Neural-network predictions:

| Compound | Space group | Functional | Largest site-resolved magnetic moment [μB] |
|---|---|---|---|
| Ca<sub>4</sub>MnV<sub>3</sub>F<sub>8</sub> | P4/nmm, #129 | ML-r2SCAN | 4 |
| Zn<sub>4</sub>FeGa<sub>12</sub> | Im-3m, #229 | ML-r2SCAN | 2.0 |